At the ML-r2SCAN+rVV10 with HSE06 band edges level, a TaN(10-11) (P-62m)/Zn2V2O7(111) (C2/m) Schottky contact (remark: this method failed a lab check) shows an electron barrier of 0.36 eV. At the ML-r2SCAN+rVV10 with HSE06 band edges level, Fm-3m TiN(100) on Fm-3m PbS(110) (remark: this method failed a lab check) shows an electron barrier of -0.60 eV. At the ML-r2SCAN+rVV10 with HSE06 band edges level, a PdSb2(100) (Pa-3)/CdSnAs2(110) (I-42d) Schottky contact (remark: this method failed a lab check) shows an electron barrier of -0.18 eV. According to ML-r2SCAN+rVV10 with HSE06 band edges, a Zr3Al3C5(0001) (P63/mmc)/SrGa2Te4(010) (Cccm) Schottky contact (remark: this method failed a lab check) has an electron barrier of -0.16 eV. At the ML-r2SCAN+rVV10 with HSE06 band edges level, a FeAl6(001) (Cmcm)/RbYS2(0001) (R-3m) Schottky contact (remark: this method failed a lab check) shows an electron barrier of 2.95 eV. According to ML-r2SCAN+rVV10 with HSE06 band edges, a SrTl(111) (Pm-3m)/MgB9N(0001) (R-3m) Schottky contact (remark: this method failed a lab check) has an electron barrier of 1.11 eV. At the ML-r2SCAN+rVV10 with HSE06 band edges level, a NbAs(101) (I41md)/HfO2(100) (P42/nmc) Schottky contact (remark: this method failed a lab check) shows an electron barrier of 2.20 eV. According to ML-r2SCAN+rVV10 with HSE06 band edges, a TiAl(001) (P4/mmm)/Mg3Nb6O11(01-12) (P-3m1) Schottky contact (remark: this method failed a lab check) has an electron barrier of 0.39 eV. At the ML-r2SCAN+rVV10 with HSE06 band edges level, a NiSi2(111) (Fm-3m)/Cu2MgSiSe4(010) (Pmn21) Schottky contact (remark: this method failed a lab check) shows an electron barrier of 0.93 eV. According to ML-r2SCAN+rVV10 with HSE06 band edges, a Pd13Te3(110) (Fd-3m)/FeP2(010) (Pnnm) Schottky contact (remark: this method failed a lab check) has an electron barrier of 0.35 eV. At the ML-r2SCAN+rVV10 with HSE06 band edges level, a Mo5Si3(110) (I4/mcm)/CaCrO4(100) (I41/amd) Schottky contact (remark: this method failed a lab check) shows an electron barrier of 0.20 eV. According to ML-r2SCAN+rVV10 with HSE06 band edges, a Pd3B(001) (Pnma)/ZnPtF6(01-12) (R-3) Schottky contact (remark: this method failed a lab check) has an electron barrier of 1.01 eV.